# Learned estimates of DFT results for known or invented materials (not calculations)

ML-DFT-r2SCAN predicts that NaGaSbH (P3m1) has an effective mass of a hole (m*h) of 0.4 m0. ML-r2SCAN+rVV10 gives Cu2VTe3 (P21/m) a predicted band gap of 0.0 eV. ML-DFT-r2SCAN gives ZrHf2N2 (01-15) (R-3m) a r²SCAN adsorption energy of H of -1.5 eV. ML-r2SCAN+rVV10 gives Zn2GeO4(111) [Fd-3m] with a cubic Nb3Ge(111) overlayer (remark: this method failed a lab check) a work of separation W_sep of 3.6 J/m2. ML-DFT-r2SCAN gives Sr5In2P6 (Pbam) (at 300 K) a phonon thermal conductivity of the isotopically pure crystal of 2.8 W/m-K. ML-DFT-r2SCAN gives TiZr4Li3 (P4/mmm) a modulus of rigidity (G) of 27 GPa. ML-r2SCAN+rVV10 with HSE06 band edges predicts that the cubic RbI(110)/cubic Cu3TaSe4(100) heterojunction has a barrier height for holes going from RbI to Cu3TaSe4 of -1.0 eV. ML-DFT-r2SCAN predicts that In26Cu3Pt3 (Fd-3m) has a free-carrier plasma frequency of 3.9 eV. ML-DFT-r2SCAN gives KPaGeO5 (P63) an average electron effective mass of 34 m0. ML-r2SCAN+rVV10 predicts that ordered Sn0.375Ge0.5Si0.125 (I-42m) (temperature: 300) has a κL (avg., isotopically pure, 300 K, r2SCAN-BTE) of 27 W/m-K. ML-DFT-r2SCAN gives K3ReO4(OH)2 (P21/m) an average electron effective mass of 6 m0. ML-DFT-r2SCAN predicts that Co2MnV (Cmcm) has a bulk modulus B0 of 165 GPa.